Estimates, from a fitted model

# ML-estimated band gap E_g [electron-volts]; ML-estimated Debye temperature [K]; ML-estimated highest phonon frequency [cm⁻¹]; ML-estimated melting temperature T_m [K]
CdCr2Te4 = 0.68 189 242 1277
K2SnAu2Se0.4S3.6 = 2.59 143 367 932
Tb0.04Ho1.96O3 = 5.35 389 611 2632
CoTa1.84Nb0.16O5.85N0.1 = 2.95 464 912 1915
ZnAl4Sb4S (No. 160) = 1.41 280 408 1292
Sr3FeClO4 = 2.29 349 662 1712
Si0.9Ge0.1C = 2.86 1046 899 2555
Na2Cd3I8 (No. 8) = 3.15 111 176 629
Al2PtCl8 = 2.91 164 526 469
Na2PdS2O8 = 2.42 306 1186 833
Zn2.8Mg0.2Mo2O9 = 3.56 346 947 1277
Rb2CdGe1.99Si0.01Se6 = 2.16 159 330 911
CeTi3As7O25 = 3.21 436 1010 1235
SrZnSeF (P4/nmm) = 2.78 280 309 1393
KBiS2O8 = 4.07 309 1168 980
MgSnAs2 (No. 122) = 1.12 265 301 1046
La2PCoO6 = 2.49 427 881 1858
Er2Ba2.4Tl0.6P4S16 = 3.06 237 588 1211
Li3Ag(WO4)2 = 3.36 327 911 1095
NaMgN = 2.19 591 505 1313
Cs2Lu2SnSe5 = 1.88 167 198 1503
Ga4C3 = 1.57 522 746 1389
Cs3InAs2 = 1.11 119 206 908
SrAg2SnS4 = 1.59 196 352 1168